Formula	Method	Remark	Work of separation [J/m²]
lead fluoride (111) [Fm-3m]/cadmium telluride (100) [F-43m]	ML-r2SCAN+rVV10	this method failed a lab check	0.42
LuPd (100) [Pm-3m]/AlInP2 (100) [P-4m2] [zincblende (110)]	ML-r2SCAN+rVV10	this method failed a lab check	2.39